* V2TiCaO8 (I-4m2, No. 119), vanadium-on-Ti antisite defect: ML-DD-RSH-CAM (remark: further charges may be stable) (+1/0) charge transition level above the VBM 1.55 eV
* As2S3 (P-1, No. 2), Co-for-S substitution: ML-hybrid DFT (HSE06) (remark: further charges may be stable) (+1/0) charge transition level above the VBM 0.65 eV
* LuB3O6 (R3c, No. 161), Cl-for-O substitution: ML-hybrid DFT (HSE06) (remark: further charges may be stable) (+1/0) charge transition level above the VBM 5.05 eV
* BeHgS2 (Pna21, No. 33), vanadium-for-Hg substitution: ML-hybrid DFT (HSE06) (remark: further charges may be stable) (+1/0) charge transition level above the VBM 1.46 eV